{"formula": "C2 Nb3 Sn2 Ta1", "sg": "P3m1", "xc": "ML-r²SCAN", "Drude plasma frequency [eV]": 5.31}
{"formula": "B1 C1 Er1 Ni1", "sg": "P4/nmm", "xc": "ML-r²SCAN", "Drude plasma frequency [eV]": 3.31}